Neither calculated nor measured, every value below is a machine-learned model's estimate of what the named method would find. Some random noise has been added.

Our ML-estimated r2SCAN estimate of the separation energy per unit area (after relaxation, impurity kept on the side that minimizes the energy) for tungsten carbide-type MoC(10-10) coated with RuAl(110), with O at a coverage of 1/3 ML at the boundary (remark: not checked against measurements) is 1.56 J/m².
We report the ML-estimated r2SCAN work of adhesion (energy per area to part the interface into relaxed surfaces, leaving the impurity where the energy is lower) for an interface holding 11.1 atoms of H per square nanometre between TiN(001) and rhombohedral perovskite-type LaAlO3(11-20) (remark: not checked against measurements) as 0.1 J/m2.
Method: ML-estimated r2SCAN; property: work of separation after relaxation; structure: the Ag(001)/SnO2(110) (rutile structure) interface with 12.8 atoms/nm² of O (remark: not checked against measurements); value: 0.9 J/m².
In the ML-estimated r2SCAN description of the TiN(001)-on-rutile-type OsO2(110) interface carrying an amount of Cl equivalent to 0.20 ML (remark: not checked against measurements), the relaxed separation energy per unit area is 1.0 J/m².
We report the ML-estimated r2SCAN film-substrate work of separation (including relaxation, with the impurity remaining on the surface where it is more stable) for the Ru(0001)-on-baryte-type BaSO4(100) interface carrying 5.2 atoms/nm² of C (remark: not checked against measurements) as 0.1 J/m².
What does ML-estimated r2SCAN+rVV10 give for the work of adhesion (energy per area to part the interface into relaxed surfaces, leaving the impurity where the energy is lower) of ζ-Fe2N-type W2C(111) coated with Ga(010), with a sheet density of 6.8e14 S atoms per cm² at the boundary (remark: this method has passed no lab check, and failed one on pairs that react)? about 1.2 J/m².
